Machine-learning estimates, not calculations

- Pd (111) deposited on Mg-ended cubic perovskite-type KMgF₃ (001): surrogate r2SCAN+rVV10 (remark: this method failed a lab check: a work of adhesion's change between two substrates) interfacial work of separation 0.62 J/m2
- tetragonal Mn₂Au (110) deposited on orthorhombic GeS (100): surrogate r2SCAN+rVV10 (remark: this method failed a lab check: work of separation) interfacial work of separation 1.09 J/m2
- orthorhombic Pd₃S (001) deposited on tetragonal CuInSe₂ (101): surrogate r2SCAN+rVV10 (remark: this method failed a lab check: work of separation) interfacial work of separation 1.57 J/m2
- D03 LaMg₃ (110) deposited on orthorhombic CaCl₂ (010): surrogate r2SCAN+rVV10 (remark: this method failed a lab check: work of separation) interfacial work of separation 0.42 J/m2
- tetragonal Nb₅Se₄ (100) deposited on cubic FeNi₃ (110): surrogate r2SCAN+rVV10 interfacial work of separation 2.48 J/m2
- tetragonal Ta₂Se (001) deposited on L21 Co₂FeAl (111): surrogate r2SCAN+rVV10 interfacial work of separation 1.76 J/m2
- P4/mmm Ba2Nb5O9(001) on Pm-3m FeNi3(111): surrogate r2SCAN+rVV10 interfacial work of separation 2 J/m2
- cubic LiZn (111) deposited on hexagonal WS₂ (0001): surrogate r2SCAN+rVV10 (remark: this method failed a lab check: work of separation) interfacial work of separation 0.74 J/m2